Surrogate-model predictions

Pa-3 PdSb2(100) on F-43m YPtSb(100) / ML-predicted r2SCAN+rVV10 (remark: this method failed a lab check: work of separation) / work of separation: 1.72 J/m²
cubic Pt(100)/tetragonal CoGa₃(111) interface / ML-predicted r2SCAN+rVV10 / work of separation: 4.26 J/m²
cubic TiN(100)/cubic Na(110) interface / ML-predicted r2SCAN+rVV10 / work of separation: 0.49 J/m²
Mg(0001) on KMgF3(110) (cubic perovskite structure) / ML-predicted r2SCAN+rVV10 (remark: this method failed a lab check: a work of adhesion's change between two substrates) / work of separation: 0.53 J/m²
P-62m TaN(10-10) on Pnma Pt2Ge3(100) / ML-predicted r2SCAN+rVV10 / work of separation: 3.18 J/m²
P63/mmc V2GaC(10-10) on P4/nmm SrHBr(001) / ML-predicted r2SCAN+rVV10 (remark: this method failed a lab check: work of separation) / work of separation: 0.29 J/m²
P4/mmm CoPt(101) on P2/c ScTaO4(010) / ML-predicted r2SCAN+rVV10 (remark: this method failed a lab check: work of separation) / work of separation: 1.02 J/m²
hexagonal SrAg₅(112̄1)/tetragonal Nb₃B₂(100) interface / ML-predicted r2SCAN+rVV10 / work of separation: 2.45 J/m²
orthorhombic NiGe(001)/tetragonal IrO₂(101) interface / ML-predicted r2SCAN+rVV10 / work of separation: 2.06 J/m²
cubic SnF₃(111)/tetragonal MgSiAs₂(100) interface / ML-predicted r2SCAN+rVV10 / work of separation: 1.21 J/m²
tetragonal Gd₂BiO₂(001)/cubic TbHg(111) interface / ML-predicted r2SCAN+rVV10 / work of separation: 2.4 J/m²
tetragonal Zr₃Te(101)/hexagonal TaS₂(0001) interface / ML-predicted r2SCAN+rVV10 / work of separation: 2.19 J/m²
R-3m KPrO2(10-14) on P21/c LaTaO4(001) / ML-predicted r2SCAN+rVV10 / work of separation: 0.99 J/m²
cubic VH₂(110)/tetragonal Cu₂HgSiTe₄(110) interface / ML-predicted r2SCAN+rVV10 (remark: this method failed a lab check: work of separation) / work of separation: 0.92 J/m²
orthorhombic Ir₂Si(001)/cubic YIr₂(100) interface / ML-predicted r2SCAN+rVV10 / work of separation: 4.04 J/m²
cubic Al(100)/rhombohedral NaBiO₃(0001) interface / ML-predicted r2SCAN+rVV10 (remark: this method failed a lab check: work of separation) / work of separation: 5.99 J/m²
tetragonal Bi₂O₂Te(103)/cubic KCl(110) interface / ML-predicted r2SCAN+rVV10 / work of separation: 0.35 J/m²
Pm-3m LaZn(110) on P-62m Pd2Si(11-21) / ML-predicted r2SCAN+rVV10 / work of separation: 2.55 J/m²
tetragonal KrF₂(101)/cubic BN(110) interface / ML-predicted r2SCAN+rVV10 / work of separation: 2.22 J/m²
Pm-3m SrMg(100) on P63/mcm Mn5Ge3(10-10) / ML-predicted r2SCAN+rVV10 / work of separation: 2.04 J/m²
orthorhombic PtGe₂(110)/tetragonal Bi₂OS₂(001) interface / ML-predicted r2SCAN+rVV10 (remark: this method failed a lab check: work of separation) / work of separation: 0.42 J/m²
orthorhombic PdGe(011)/triclinic CaGe₂O₅(101̄) interface / ML-predicted r2SCAN+rVV10 (remark: this method failed a lab check: work of separation) / work of separation: 1.19 J/m²
orthorhombic NiB(111)/orthorhombic SrRuO₃(010) interface / ML-predicted r2SCAN+rVV10 / work of separation: 2.48 J/m²
tetragonal PbTiO₃(100)/tetragonal La₂O₂Te(102) interface / ML-predicted r2SCAN+rVV10 / work of separation: 1.61 J/m²
Pm-3m Ti3InN(111) on Pm-3m SrTl(110) / ML-predicted r2SCAN+rVV10 / work of separation: 1.86 J/m²
P-6m2 TaN(10-11) on Ibam SiSe2(110) / ML-predicted r2SCAN+rVV10 (remark: this method failed a lab check: work of separation) / work of separation: 2.02 J/m²
I41md TaP(001) on Pm-3m Fe4N(110) / ML-predicted r2SCAN+rVV10 / work of separation: 4.23 J/m²
orthorhombic Cu₃Al(001)/tetragonal FeNi(101) interface / ML-predicted r2SCAN+rVV10 / work of separation: 3.81 J/m²
SnO(001) with a CuZn(110) overlayer / ML-predicted r2SCAN+rVV10 (remark: this method failed a lab check: a work of adhesion's change between two substrates) / work of separation: 0.81 J/m²
P63/mmc PtSb(10-11) on Pm-3m TlBr(110) / ML-predicted r2SCAN+rVV10 (remark: this method failed a lab check: work of separation) / work of separation: 0.72 J/m²
hexagonal CrSb(101̄0)/cubic Ag(100) interface / ML-predicted r2SCAN+rVV10 / work of separation: 1.52 J/m²
hexagonal Ru(101̄0)/orthorhombic Ni₂Ge(001) interface / ML-predicted r2SCAN+rVV10 / work of separation: 4.33 J/m²